Estimates for ideal, clean interfaces

With ML-r2SCAN+rVV10, we obtain for tetragonal Ti$_{5}$Se$_{4}$(110) on orthorhombic HfSi$_{2}$(021) a work of separation (WoS) of 1.1 J m⁻².

With ML-r2SCAN+rVV10, we obtain for P-6m2 MoC(10-10) on I41/amd Sn(100) a work of separation (WoS) of 1.95 J m⁻².

Calculations on orthorhombic Ag$_{3}$Sn(100) on tetragonal YPO$_{4}$(100) with ML-r2SCAN+rVV10 (remark: this method failed a lab check: work of separation) yield a work of separation (WoS) of 0.55 J m⁻².

With ML-r2SCAN+rVV10, we obtain for orthorhombic NiGe(101) on orthorhombic Ag$_{2}$BaSnS$_{4}$(010) (remark: this method failed a lab check: work of separation) a work of separation (WoS) of 1.27 J m⁻².

Calculations on orthorhombic AuSn$_{4}$(001) on cubic ZnAl$_{2}$O$_{4}$(111) with ML-r2SCAN+rVV10 (remark: this method failed a lab check: work of separation) yield a work of separation (WoS) of 1.88 J m⁻².

With ML-r2SCAN+rVV10, we obtain for Pnna SnWO4(010) on Fm-3m KH(110) a work of separation (WoS) of 1.1 J m⁻².

Calculations on Mn5Si3-type Ti$_{5}$Si$_{3}$(0001) on cubic TmAu(111) with ML-r2SCAN+rVV10 yield a work of separation (WoS) of 2.8 J m⁻².

With ML-r2SCAN+rVV10, we obtain for P63/mmc Co(0001) on Fm-3m Ag(111) a work of separation (WoS) of 2.63 J m⁻².

Calculations on Fm-3m LaS(100) on P4132 Mo3Al2C(100) with ML-r2SCAN+rVV10 yield a work of separation (WoS) of 2.11 J m⁻².

With ML-r2SCAN+rVV10, we obtain for hexagonal Tb(0001) on orthorhombic MgTi$_{2}$O$_{5}$(001) (remark: this method failed a lab check: work of separation) a work of separation (WoS) of 2.36 J m⁻².

Calculations on trigonal Ti$_{2}$O(01$\bar{1}$1) on tetragonal CuAu(001) with ML-r2SCAN+rVV10 yield a work of separation (WoS) of 3.09 J m⁻².

Calculations on cubic BaMoO$_{3}$(111) on tetragonal LuPO$_{4}$(110) with ML-r2SCAN+rVV10 (remark: this method failed a lab check: work of separation) yield a work of separation (WoS) of 1.7 J m⁻².

Calculations on vacancy-ordered double perovskite Cs$_{2}$ZrCl$_{6}$(111) on hexagonal ZnS(10$\bar{1}$0) with ML-r2SCAN+rVV10 yield a work of separation (WoS) of 0.35 J m⁻².

Calculations on hexagonal TaSi$_{2}$(0001) on cubic Cu$_{3}$Au(111) with ML-r2SCAN+rVV10 yield a work of separation (WoS) of 3.39 J m⁻².

Calculations on orthorhombic perovskite BaTiO$_{3}$(100) on hexagonal Al$_{5}$C$_{3}$N(0001) with ML-r2SCAN+rVV10 yield a work of separation (WoS) of 1.81 J m⁻².

Calculations on monoclinic TaS$_{3}$(10$\bar{2}$) on hexagonal GaN(10$\bar{1}$0) with ML-r2SCAN+rVV10 (remark: this method failed a lab check: work of separation) yield a work of separation (WoS) of 0.71 J m⁻².